Estimates for ideal, clean interfaces

[estimated r2SCAN+rVV10] PdTe (0001) [P6₃/mmc]/Tc (0001) [P6₃/mmc] junction: work of separation (WoS) = 3.16 J/m^2
[estimated r2SCAN+rVV10] Zr₅Si₃ (10-10) [P6₃/mcm]/Cs₂PtC₂ (10-10) [P-3m1] junction (remark: this method failed a lab check: work of separation): work of separation (WoS) = 0.73 J/m^2
[estimated r2SCAN+rVV10] CuAlS₂ (101) [I-42d]/Be₂C (111) [Fm-3m] junction: work of separation (WoS) = 0.75 J/m^2
[estimated r2SCAN+rVV10] Hf₅Si₃ (10-10) [P6₃/mcm]/RuAl (110) [Pm-3m] junction: work of separation (WoS) = 4.57 J/m^2
[estimated r2SCAN+rVV10] Ni₃Sn₄ (100) [C2/m]/V₃B₄ (001) [Immm] junction: work of separation (WoS) = 3.98 J/m^2
[estimated r2SCAN+rVV10] MoB (112) with an Os (0001) overlayer (remark: this method has passed no lab check, and failed one on pairs that react): interfacial cleavage energy = 5.32 J/m^2
[estimated r2SCAN+rVV10] MgO (100) [Fm-3m]/RbHoO₂ (0001) [R-3m] junction: work of separation (WoS) = 0.17 J/m^2
[estimated r2SCAN+rVV10] C2/c Ta6S(100) on P63/mmc NiAs(10-10): work of separation (WoS) = 2.93 J/m^2
[estimated r2SCAN+rVV10] Bi (0001) [R-3m]/BaO₂ (001) [I4/mmm] junction (remark: this method failed a lab check: work of separation): work of separation (WoS) = 0.36 J/m^2
[estimated r2SCAN+rVV10] NdMg₂ (100) [Fd-3m]/SrHg (100) [Pm-3m] junction: work of separation (WoS) = 1.7 J/m^2
[estimated r2SCAN+rVV10] Cmcm NaAlF4(010) on Pna21 CdP2(110): work of separation (WoS) = 0.3 J/m^2
[estimated r2SCAN+rVV10] P42/mnm CrO2(100) on Fm-3m InTe(111): work of separation (WoS) = 1.14 J/m^2
[estimated r2SCAN+rVV10] Sn (100) [I4₁/amd]/Ba₅Ta₄O₁₅ (0001) [P-3m1] junction (remark: this method failed a lab check: work of separation): work of separation (WoS) = 0.38 J/m^2
[estimated r2SCAN+rVV10] Cr₃C₂ (001) [Pnma]/BaTiO₃ (010) [Amm2] junction (remark: this method failed a lab check: work of separation): work of separation (WoS) = 1.64 J/m^2
[estimated r2SCAN+rVV10] W₅Si₃ (110) [I4/mcm]/ScAlN₂ (110) [Pmc2₁] [wurtzite (10-10)] junction (remark: this method failed a lab check: work of separation): work of separation (WoS) = 2.53 J/m^2
[estimated r2SCAN+rVV10] Ir (111) [Fm-3m]/PtSi (011) [Pnma] junction: work of separation (WoS) = 3.66 J/m^2
[estimated r2SCAN+rVV10] P4/nmm Bi2OS2(001) on P21/c La2Si2O7(001): work of separation (WoS) = 0.53 J/m^2
[estimated r2SCAN+rVV10] Ta₂Se (001) [P4/nmm]/Ge (111) [Fd-3m] junction (remark: this method failed a lab check: work of separation): work of separation (WoS) = 0.64 J/m^2
[estimated r2SCAN+rVV10] GdSb (100) [Fm-3m]/BaO₂ (110) [I4/mmm] junction (remark: this method failed a lab check: work of separation): work of separation (WoS) = 1.48 J/m^2
[estimated r2SCAN+rVV10] MnAl (001) [P4/mmm]/Pt (111) [Fm-3m] junction: work of separation (WoS) = 5.14 J/m^2
[estimated r2SCAN+rVV10] LaPd₃ (100) [Pm-3m]/LuMg (110) [Pm-3m] junction: work of separation (WoS) = 4.07 J/m^2
[estimated r2SCAN+rVV10] InS (100) [Pnnm]/NdPdBi (110) [F-43m] junction: work of separation (WoS) = 0.91 J/m^2
[estimated r2SCAN+rVV10] baddeleyite-type HfO₂ (001) with a Pd (001) overlayer (remark: this method failed a lab check: a work of adhesion's change between two substrates): interfacial cleavage energy = 1.45 J/m^2
[estimated r2SCAN+rVV10] NaHF₂ (01-12) [R-3m]/HfZrO₄ (101) [P-1] [baddeleyite (-101)] junction: work of separation (WoS) = 1.24 J/m^2